Machine-learning estimates, not calculations

Formula, Theory, Remark, Result
HgCdTe2(001) [P-4m2] [zincblende (100)]/PdS(001) [P4_2/m], ML-estimated r²SCAN+rVV10, -, work per unit area to separate the interface into two free surfaces 0.74 J/m2
Ag(111) [Fm-3m]/Cu2CdSnTe4(101) [I-42m], ML-estimated r²SCAN+rVV10, this method failed a lab check: work of separation, work per unit area to separate the interface into two free surfaces 1.24 J/m2
P63/mcm Ti5Si3(0001) on Fm-3m CaF2(111), ML-estimated r²SCAN+rVV10, this method failed a lab check: work of separation, work per unit area to separate the interface into two free surfaces 0.84 J/m2
V5Si3(110) [I4/mcm]/LaZn5(11-21) [P6/mmm], ML-estimated r²SCAN+rVV10, -, work per unit area to separate the interface into two free surfaces 3.16 J/m2
Sn(100) on MoB(112) (α-MoB structure), ML-estimated r²SCAN+rVV10, "this method has passed no lab check, and failed one on pairs that react", reversible work per unit area to separate the interface into two free surfaces 1.94 J/m2
Cs2O(0001) [R-3m]/CaCd2P2(0001) [P-3m1], ML-estimated r²SCAN+rVV10, -, work per unit area to separate the interface into two free surfaces 0.36 J/m2
Pm-3n Nb3Pt(111) on P-3m1 TiTe2(0001), ML-estimated r²SCAN+rVV10, -, work per unit area to separate the interface into two free surfaces 2.37 J/m2
CoSi(100) [P2_13]/WB(112) [I4_1/amd], ML-estimated r²SCAN+rVV10, -, work per unit area to separate the interface into two free surfaces 3.94 J/m2